{"compound": "Nb3Ge (100) [Pm-3n] on a GePSe (001) [Pnna] substrate", "method": "ML-r²SCAN+rVV10 with HSE06 band edges", "remark": "this method failed a lab check", "barrier height Φ_Bn [eV]": 1.5}
{"compound": "Pnma Pt2Ge3(100) on Fm-3m MgO(100)", "method": "ML-r²SCAN+rVV10 with HSE06 band edges", "remark": "this method failed a lab check", "barrier height Φ_Bn [eV]": 3.4}
{"compound": "VH2 (110) [Fm-3m] on a GaN (10-10) [P6_3mc] substrate", "method": "ML-r²SCAN+rVV10 with HSE06 band edges", "remark": "this method failed a lab check", "barrier height Φ_Bn [eV]": 1.0}
{"compound": "Co2Si (001) [Pnma] on a GaBO3 (10-14) [R-3c] substrate", "method": "ML-r²SCAN+rVV10 with HSE06 band edges", "remark": "this method failed a lab check", "barrier height Φ_Bn [eV]": 2.1}
{"compound": "ZrN (100) [Fm-3m] on an InSiTe3 (0001) [P-31m] substrate", "method": "ML-r²SCAN+rVV10 with HSE06 band edges", "remark": "this method failed a lab check", "barrier height Φ_Bn [eV]": 0.1}
{"compound": "TiSi2 (111) [Fddd] on a Sr2Ge (011) [Pnma] substrate", "method": "ML-r²SCAN+rVV10 with HSE06 band edges", "remark": "this method failed a lab check", "barrier height Φ_Bn [eV]": 0.4}
{"compound": "NbB (010) [Cmcm] on a PbTiO3 (110) [Pm-3m] substrate", "method": "ML-r²SCAN+rVV10 with HSE06 band edges", "remark": "this method failed a lab check", "barrier height Φ_Bn [eV]": 0.2}
{"compound": "P63/mmc PdTe(0001) on R-3m Ge4As2Te7(0001)", "method": "ML-r²SCAN+rVV10 with HSE06 band edges", "remark": "this method failed a lab check", "barrier height Φ_Bn [eV]": 0.2}
{"compound": "Au (100) [Fm-3m] on an Ag3PO4 (110) [P-43n] substrate", "method": "ML-r²SCAN+rVV10 with HSE06 band edges", "remark": "this method failed a lab check", "barrier height Φ_Bn [eV]": 0.8}
{"compound": "Fm-3m TaC(100) on R3c LiTaO3(11-20)", "method": "ML-r²SCAN+rVV10 with HSE06 band edges", "remark": "this method failed a lab check", "barrier height Φ_Bn [eV]": 0.9}
{"compound": "PtAl (100) [P2_13] on a MgCO3 (10-14) [R-3c] substrate", "method": "ML-r²SCAN+rVV10 with HSE06 band edges", "remark": "this method failed a lab check", "barrier height Φ_Bn [eV]": 2.5}
{"compound": "Pm-3m YZn(110) on F-43m SiC(110)", "method": "ML-r²SCAN+rVV10 with HSE06 band edges", "remark": "this method failed a lab check", "barrier height Φ_Bn [eV]": 0.6}
{"compound": "ZrNi3 (10-10) [P6_3/mmc] on a BaTe (100) [Fm-3m] substrate", "method": "ML-r²SCAN+rVV10 with HSE06 band edges", "remark": "this method failed a lab check", "barrier height Φ_Bn [eV]": 0.4}
{"compound": "C2/m NbSb2(20-1) on P-3m1 La2O2S(01-11)", "method": "ML-r²SCAN+rVV10 with HSE06 band edges", "remark": "this method failed a lab check", "barrier height Φ_Bn [eV]": 1.9}
{"compound": "NbB (010) [Cmcm] on a SrSiO3 (11-1) [C2/c] substrate", "method": "ML-r²SCAN+rVV10 with HSE06 band edges", "remark": "this method failed a lab check", "barrier height Φ_Bn [eV]": 1.3}
{"compound": "I41/amd Sn(110) on R-3m NaRhO2(0001), fit 2", "method": "ML-r²SCAN+rVV10 with HSE06 band edges", "remark": "this method failed a lab check", "barrier height Φ_Bn [eV]": 2.0}
{"compound": "ScAl3 (111) [Pm-3m] on a MoO3 (100) [Pnma] substrate", "method": "ML-r²SCAN+rVV10 with HSE06 band edges", "remark": "this method failed a lab check", "barrier height Φ_Bn [eV]": 0.2}
{"compound": "HfSiS (001) [P4/nmm] on a BaZrO3 (100) [Pm-3m] substrate", "method": "ML-r²SCAN+rVV10 with HSE06 band edges", "remark": "this method failed a lab check", "barrier height Φ_Bn [eV]": 3.0}
{"compound": "TiSe2 (0001) [P-3m1] on an AlAs (110) [F-43m] substrate", "method": "ML-r²SCAN+rVV10 with HSE06 band edges", "remark": "this method failed a lab check", "barrier height Φ_Bn [eV]": 1.3}
{"compound": "Ti2AlN (0001) [P6_3/mmc] on a Ge (111) [Fd-3m] substrate, coincidence cell 2", "method": "ML-r²SCAN+rVV10 with HSE06 band edges", "remark": "this method failed a lab check", "barrier height Φ_Bn [eV]": 0.6}
{"compound": "YCu5 (10-10) [P6/mmm] on an OsAl2 (001) [I4/mmm] substrate", "method": "ML-r²SCAN+rVV10 with HSE06 band edges", "remark": "this method failed a lab check", "barrier height Φ_Bn [eV]": 0.5}
{"compound": "MoN (10-10) [P6_3mc] on a Cu3VSe4 (100) [P-43m] substrate", "method": "ML-r²SCAN+rVV10 with HSE06 band edges", "remark": "this method failed a lab check", "barrier height Φ_Bn [eV]": 0.7}
{"compound": "I4/mmm In(110) on F-43m ZnTe(100), fit 2", "method": "ML-r²SCAN+rVV10 with HSE06 band edges", "remark": "this method failed a lab check", "barrier height Φ_Bn [eV]": 1.4}
{"compound": "ZrTe (11-20) [P-6m2] on a Sr4As2O (101) [I4/mmm] substrate, coincidence cell 3", "method": "ML-r²SCAN+rVV10 with HSE06 band edges", "remark": "this method failed a lab check", "barrier height Φ_Bn [eV]": 0.5}
{"compound": "P-62m TaN(11-20) on Pmc21 InGaN2(100) [wurtzite (11-20)]", "method": "ML-r²SCAN+rVV10 with HSE06 band edges", "remark": "this method failed a lab check", "barrier height Φ_Bn [eV]": 0.0}
{"compound": "ScSi (010) [Cmcm] on a HgCdTe2 (100) [P-4m2] [zincblende (110)] substrate", "method": "ML-r²SCAN+rVV10 with HSE06 band edges", "remark": "this method failed a lab check", "barrier height Φ_Bn [eV]": -0.3}
{"compound": "HoMg (100) [Pm-3m] on a CaS (100) [Fm-3m] substrate", "method": "ML-r²SCAN+rVV10 with HSE06 band edges", "remark": "this method failed a lab check; 4f levels left out", "barrier height Φ_Bn [eV]": 0.2}
{"compound": "NbAs (103) [I4_1md] on an InN (10-10) [P6_3mc] substrate", "method": "ML-r²SCAN+rVV10 with HSE06 band edges", "remark": "this method failed a lab check", "barrier height Φ_Bn [eV]": -0.8}
{"compound": "ZrH2 (101) [I4/mmm] on a Te (10-10) [P3_121] substrate", "method": "ML-r²SCAN+rVV10 with HSE06 band edges", "remark": "this method failed a lab check", "barrier height Φ_Bn [eV]": 0.3}
{"compound": "YMg (100) [Pm-3m] on a Ga2O3 (100) [C2/m] substrate", "method": "ML-r²SCAN+rVV10 with HSE06 band edges", "remark": "this method failed a lab check", "barrier height Φ_Bn [eV]": 0.0}
{"compound": "TaO2 (100) [P4_2/mnm] on a ZrGeTe4 (010) [Cmc2_1] substrate", "method": "ML-r²SCAN+rVV10 with HSE06 band edges", "remark": "this method failed a lab check", "barrier height Φ_Bn [eV]": 0.4}
{"compound": "Au (100) [Fm-3m] on an AgAlS2 (101) [I-42d] substrate", "method": "ML-r²SCAN+rVV10 with HSE06 band edges", "remark": "this method failed a lab check", "barrier height Φ_Bn [eV]": 1.7}